# Surrogate-model predictions for known or invented materials

C14Rb16ZnF6N8O6S2 [P-1]
functional: ML-r²SCAN+rVV10 shifted to the HSE06 gap
RI (long-wavelength limit): 1.7

RbLaCaO3 [C2/m]
functional: ML-r²SCAN shifted to the HSE06 gap
RI (long-wavelength limit): 1.8

K2AgRh(NO2)6 [P1]
functional: ML-r²SCAN+U shifted to the HSE06 gap
RI (long-wavelength limit): 1.8

Rb6CdF8 [R-3]
functional: ML-r²SCAN shifted to the HSE06 gap
RI (long-wavelength limit): 1.45

Cs4Na5In2BiAs4 [C2]
functional: ML-r²SCAN+rVV10 shifted to the HSE06 gap
RI (long-wavelength limit): 2.8

C4H16Be10 [C2/c]
functional: ML-r²SCAN+rVV10 shifted to the HSE06 gap
RI (long-wavelength limit): 1.7

Cs3Al2LaSe6 [C2/m]
functional: ML-r²SCAN+rVV10 shifted to the HSE06 gap
RI (long-wavelength limit): 2.1

Na2AgF4 [P2_1/c]
functional: ML-r²SCAN shifted to the HSE06 gap
RI (long-wavelength limit): 1.53

CoFe3Sb2(AsO4)6 [P-1]
functional: ML-r²SCAN+U shifted to the HSE06 gap
RI (long-wavelength limit): 1.9

BaAlSbO5 [C2/c]
functional: ML-r²SCAN shifted to the HSE06 gap
RI (long-wavelength limit): 1.8

Cs4Hg3Sn2Se9 [P1]
functional: ML-r²SCAN+rVV10 shifted to the HSE06 gap
RI (long-wavelength limit): 2.3

BiRh2AlO6 [C2/c]
functional: ML-r²SCAN shifted to the HSE06 gap+SOC
RI (long-wavelength limit): 2.6

Sr2MgCl6 [P2_1/c]
functional: ML-r²SCAN+rVV10 shifted to the HSE06 gap
RI (long-wavelength limit): 1.7

Tl2S [Fm-3m]
functional: ML-r²SCAN+rVV10 shifted to the HSE06 gap
RI (long-wavelength limit): 3.4

Li2PS5 [P1]
functional: ML-r²SCAN+rVV10 shifted to the HSE06 gap
RI (long-wavelength limit): 2.2

RbK2CrBr6 [R-3]
functional: ML-r²SCAN+U+rVV10 shifted to the HSE06 gap
RI (long-wavelength limit): 1.7

Ti3Sn2Ge3O16 [C2/c]
functional: ML-r²SCAN shifted to the HSE06 gap
RI (long-wavelength limit): 2.1

Cs3SrNi2F9 [P-3m1]
functional: ML-r²SCAN shifted to the HSE06 gap
RI (long-wavelength limit): 1.54

CsAgFeF6 [Pnma]
functional: ML-r²SCAN+U shifted to the HSE06 gap
RI (long-wavelength limit): 1.7

Cs2NaRh3F12 [R-3m]
functional: ML-r²SCAN shifted to the HSE06 gap
RI (long-wavelength limit): 1.7

Na4Pa3NbO12 [Im-3m]
functional: ML-r²SCAN shifted to the HSE06 gap
RI (long-wavelength limit): 1.9

C12H10BrNO [P-1]
functional: ML-r²SCAN+rVV10 shifted to the HSE06 gap
RI (long-wavelength limit): 1.8

CaThO3 [P4/mbm]
functional: ML-r²SCAN shifted to the HSE06 gap
RI (long-wavelength limit): 1.9

C4H4Mo2N2O6 [Pbca]
functional: ML-r²SCAN+rVV10 shifted to the HSE06 gap
RI (long-wavelength limit): 2.1